{"compound": "IrCu2Zn2", "space_group": "C2/c", "method": "ML-DFT (r2SCAN)", "bulk modulus B [GPa]": 166}
{"compound": "Mg3Ti8GeSeN10", "space_group": "P4mm", "method": "ML-DFT-PBEsol", "bulk modulus B [GPa]": 195}
{"compound": "Cr3Te4MoF4", "space_group": "Pm", "method": "ML-DFT-PBEsol", "bulk modulus B [GPa]": 35}
{"compound": "PuMg4Al10Hg2BiSe18", "space_group": "P1", "method": "ML-r2SCAN+rVV10", "bulk modulus B [GPa]": 40}
{"compound": "InAl2As3", "space_group": "P3m1", "method": "ML-DFT (r2SCAN)", "bulk modulus B [GPa]": 69}
{"compound": "As2SiBi", "space_group": "C2/m", "method": "ML-r2SCAN+rVV10", "bulk modulus B [GPa]": 33}
{"compound": "MnAl2Si2", "space_group": "C2/m", "method": "ML-DFT-PBEsol", "bulk modulus B [GPa]": 126}
{"compound": "ZrNi6H4O10", "space_group": "Ibca", "method": "ML-r2SCAN+U", "bulk modulus B [GPa]": 138}